# Predictions of a model fitted to DFT for known or invented materials

Ca2Y2ZnSnC2 (P21/m) was studied in ML-r²SCAN, where its resistivity–mean free path product along the best axis equals 29.1 ×10⁻¹⁶ Ω m².

Within ML-r²SCAN, Sr2Pd2Au (Immm) is found to have an atomic volume of 24.0 Å³/atom.